{"formula": "Ti", "sg": "I-43m, cubic", "case": "aluminum dissolved at low concentration", "xc": "ML-DFT-r2SCAN", "heat of solution from its element [eV]": -1.0}
{"formula": "CdTe–MgS0.4375Te0.5625 heterointerface grown on InP(001)", "xc": "ML-HSE06 + spin-orbit coupling", "remark": "this method failed a lab check", "hole barrier from the first layer into the second [eV]": 1.0}
{"formula": "PtIn6Ge2O9", "sg": "Fm-3m", "case": "N on O's site, in the growth that favours it most", "xc": "ML-r2SCAN with HSE06 band edges", "remark": "further charges may be stable", "formation energy with Fermi level in mid gap [eV]": 1.8}
{"formula": "non-crystalline SnO2-SiO2 (50 mol% SiO2, balance SnO2)", "xc": "ML-DFT-r2SCAN", "remark": "a learned potential made the glass", "static dielectric constant": 8}